1. Cs2MnAsPSe6 (P21/c): ML-r²SCAN shifted to the HSE06 gap+SOC n(589 nm) 2.62
2. triclinic ClH11O4P12S (P-1): ML-r²SCAN+rVV10 shifted to the HSE06 gap n(589 nm) 2.08
3. monoclinic AsGaSe5Sr2 (P2_1/c): ML-r²SCAN+rVV10 shifted to the HSE06 gap n(589 nm) 2.99
4. orthorhombic silver zinc yttrium fluoride Ag2ZnYF7 (Pmm2): ML-r²SCAN shifted to the HSE06 gap n(589 nm) 1.59
5. C18H17ClFAsOS (P21): ML-r²SCAN+rVV10 shifted to the HSE06 gap n(589 nm) 1.86
6. orthorhombic RbAlF4 (rubidium tetrafluoroaluminate) (Pmmn): ML-r²SCAN shifted to the HSE06 gap n(589 nm) 1.41
7. triclinic C5H18N2O21Se6V3 (P1): ML-r²SCAN+U+rVV10 shifted to the HSE06 gap n(589 nm) 1.82
8. tetragonal cesium rubidium beryllium fluoride CsRb2Be2F7 (I4/mmm): ML-r²SCAN+U shifted to the HSE06 gap n(589 nm) 1.42